Approximate values from a learned model for possibly hypothetical materials

At the ML-r2SCAN+rVV10 level, Bi2Se4O (P-1, No. 2) shows an electron effective mass of 0.37 m0.
According to ML-r2SCAN, KAc(SO4)2 (P-3m1, No. 164) has an electron effective mass of 0.59 m0.
At the ML-r2SCAN level, MoO2Cl2 (R32, No. 155) shows an electron effective mass of 3.8 m0.
At the ML-r2SCAN+U level, Ca2LaWO6 (P21/c, No. 14) shows an electron effective mass of 1.72 m0.